Q: What does ML-DFT (r2SCAN) give for W3Co/a-ZrO2 (remark: a learned potential made the glass)?
A: The unrelaxed Wad is 3.15 J/m^2.

Task: estimate the ML-r2SCAN0 result for BaGe(AsO4)2 (space group C2/m).
Answer: low-frequency dielectric constant 9.6

Task: estimate the ML-hybrid DFT (HSE06) result for RbNaLaPO5 (space group P4/nmm).
Answer: ion-clamped dielectric constant 2.83

Q: What does ML-r2SCAN+U give for LiGeO(PO4) (space group P-1)?
A: The G-modulus is 74 GPa.

Task: estimate the ML-DFT (r2SCAN) result for CuOsO4 (space group I-4).
Answer: B0 12.5 GPa

Q: What does an ML model of the study of a defect (r2SCAN, against HSE06's band edges) give for Sn_In in InS (space group Pnnm) (remark: further charges may be stable)?
A: The defect formation energy E_f (EF at midgap, most favorable chemical potentials) is 0.27 eV.

Task: estimate the ML-hybrid DFT (HSE06) result for AgAlSe2(110) (space group I-42d) (from the bulk band edges).
Answer: E_vac − E_VBM 6.38 eV

Task: estimate the ML-r2SCAN+rVV10 result for C16H16O5Mo (space group P-1).
Answer: hole effective mass 16.1 m₀

Q: What does ML-hybrid DFT (HSE06) give for Cr_Cu in KCuS (space group Pnma) (remark: further charges may be stable)?
A: The (0/+) donor level above the valence band is 0.77 eV.

Task: estimate the ML-DFT (r2SCAN) result for Sn in dilute solid solution in Ru (space group P6_3/mmc).
Answer: solution energy relative to the elemental solute 0.83 eV

Q: What does ML-DFT (r2SCAN) give for Ca2Cu15As7(11-23) (space group P-31c)?
A: The E_vac − EF is 4.43 eV.

Task: estimate the ML-DFT (r2SCAN) result for Ra3CuTcO6 (space group C2/c).
Answer: G-modulus 39.6 GPa